Surrogate-model predictions

a tetragonal Zr2Si(211)/scheelite-type SrZnF4(101) stack was studied in estimated r2SCAN+rVV10 (remark: this method failed a lab check: work of separation), where its work of separation equals 1.87 J/m2.

R-3m AgScO2(01-12) on F-43m YNiSb(100) was studied in estimated r2SCAN+rVV10, where its work of separation equals 1.52 J/m2.

Fm-3m CaF2(111) on F-43m BAs(111)B was studied in estimated r2SCAN+rVV10, where its work of separation equals 0.87 J/m2.

Within estimated r2SCAN+rVV10, a cubic TiC(100)/cubic PbF2(111) stack (remark: this method failed a lab check: work of separation) is found to have a work of separation of 0.85 J/m2.

C2/m CoGe(110) on Ibam SiS2(010) was studied in estimated r2SCAN+rVV10 (remark: this method failed a lab check: work of separation), where its work of separation equals 0.68 J/m2.

Within estimated r2SCAN+rVV10, P42/mnm CrO2(110) on Pnma Nb2C(201) is found to have a work of separation of 3.53 J/m2.

Within estimated r2SCAN+rVV10, a cubic AlP(100)/defect chalcopyrite ZnAl2Se4(001) stack is found to have a work of separation of 2.03 J/m2.

Within estimated r2SCAN+rVV10, a tetragonal CuMnAs(001)/tetragonal Tb2O2Te(101) stack (remark: this method failed a lab check: work of separation) is found to have a work of separation of 1.4 J/m2.

an α-Ga(111)/tetragonal Ti5Te4(100) stack was studied in estimated r2SCAN+rVV10, where its work of separation equals 0.8 J/m2.

an α-Ga(001)/tetragonal CuAl2(101) stack was studied in estimated r2SCAN+rVV10, where its work of separation equals 1.66 J/m2.

Ce(111) in contact with AlF3(01−12) (rhombohedral trifluoride structure) was studied in estimated r2SCAN+rVV10 (remark: this method failed a lab check: a work of adhesion's change between two substrates), where its work of separation equals 1.08 J/m2.

P4/mmm Ba2Nb5O9(001) on Pm-3m TmAu(110) was studied in estimated r2SCAN+rVV10, where its work of separation equals 1.82 J/m2.

Within estimated r2SCAN+rVV10, a monoclinic TaTe2(20-1)/hexagonal ZnO(0001)A stack (remark: this method failed a lab check: work of separation) is found to have a work of separation of 0.71 J/m2.

a cubic Ir(110)/Co2Si-type Ni2Ge(100) stack was studied in estimated r2SCAN+rVV10, where its work of separation equals 4.66 J/m2.

Tl(0001) in contact with YVO4(110) (zircon structure) was studied in estimated r2SCAN+rVV10 (remark: this method failed a lab check: a work of adhesion's change between two substrates), where its work of separation equals 0.47 J/m2.

P-6m2 WC(10-10) on Pa-3 RuSe2(100) was studied in estimated r2SCAN+rVV10 (remark: this method failed a lab check: work of separation), where its work of separation equals 1.66 J/m2.

Within estimated r2SCAN+rVV10, a hexagonal WN(10-10)/monoclinic SrAl4O7(100) stack (remark: this method failed a lab check: work of separation) is found to have a work of separation of 0.92 J/m2.

a cubic YZn(111)/body-centered cubic W(111) stack was studied in estimated r2SCAN+rVV10, where its work of separation equals 3.64 J/m2.

Within estimated r2SCAN+rVV10, a hexagonal PtSn(10-11)/hexagonal C(0001) stack is found to have a work of separation of 0.53 J/m2.

a rhombohedral Bi4Se3(0001)/cubic FeRh(110) stack was studied in estimated r2SCAN+rVV10, where its work of separation equals 1.85 J/m2.

Within estimated r2SCAN+rVV10, I4/mmm MoSi2(110) on I4/mmm In(101) is found to have a work of separation of 1.68 J/m2.

a rhombohedral LaCuO2(01-12)/tetragonal CuGaS2(101) stack was studied in estimated r2SCAN+rVV10, where its work of separation equals 1.01 J/m2.

Within estimated r2SCAN+rVV10, a tetragonal MoB(001)/tetragonal CrO2(101) stack is found to have a work of separation of 2.66 J/m2.

Within estimated r2SCAN+rVV10, an α-Ga(111)/hexagonal NbN(10-12) stack is found to have a work of separation of 3.32 J/m2.